Compound, Space group, System, Method, Remark, Result
Cr, Im-3m, (310) surface, ML-r²SCAN+rVV10, -, electron work function 3.91 eV
single-layer WSi2N4/Cu(100), -, -, ML-r²SCAN+rVV10, -, work of separation without relaxation 0.48 J/m2
Ta3C, "R-3m, #166", -, ML-r2SCAN meta-GGA, -, rigidity modulus 95 GPa
Ga2SbP, P-4m2, "(112) surface, from the bulk band edges", ML-r2SCAN meta-GGA, -, ionization energy 4.78 eV
HfNb4Ga4O18, "P2/c, #13", O_i center, ML-r²SCAN with HSE06 band edges, further charges may be stable, trap level Et − Ev (0/+) 1.39 eV
Cs2ZrSb2Se6, "C2/m, #12", -, ML-r²SCAN+rVV10, -, bulk modulus B 31.1 GPa
Pb3SnO5, "P21, #4", Cl_O center, ML-DD-RSH-CAM, further charges may be stable, trap level Et − Ev (0/+) 3.34 eV
MgCdTeSe, R3m, (11-20) surface, ML-r²SCAN+rVV10, -, ionization energy 5.66 eV
LiF(100) [Fm-3m]/La3TaO7(100) [Cmcm] heterointerface, -, -, ML-r²SCAN+rVV10 with HSE06 band edges, -, valence band offset Ev(film) − Ev(substrate) -4.19 eV
potassium peroxide, "P4/n, #85", -, ML-r2SCAN meta-GGA, -, electronic dielectric constant 2.46
Ba0.5Pb0.5TiO3/CaSn0.5Ge0.5O3 on Ca0.5Pb0.5Zr0.5Ge0.5O3(001), -, -, an ML model of a dielectric-dependent hybrid+SOC, this method failed a lab check, valence band offset Ev(first layer) − Ev(second layer) 1.54 eV
magnesium selenite, "Pnma, #62", -, ML-r²SCAN+U and HSE06, -, static dielectric constant 9.0